Neural-network predictions for known or invented materials (not simulated directly):

rhombohedral GeTe(11-20) covered by LaMg(110) by ML-r2SCAN+rVV10 with HSE06 band edges (remark: this method failed a lab check) => φ$_{Bn}$ 0.42 eV
GdVO$_{4}$(110) covered by V$_{3}$Sn(110) by ML-r2SCAN+rVV10 with HSE06 band edges (remark: this method failed a lab check; 4f levels left out) => φ$_{Bn}$ 0.48 eV
KLaTe$_{2}$(10-14) covered by NdTe(100) by ML-r2SCAN+rVV10 with HSE06 band edges (remark: this method failed a lab check; 4f levels left out) => φ$_{Bn}$ 0.27 eV
PtP$_{2}$(110) covered by Pd$_{3}$Sn(100) by ML-r2SCAN+rVV10 with HSE06 band edges (remark: this method failed a lab check) => φ$_{Bn}$ 1.06 eV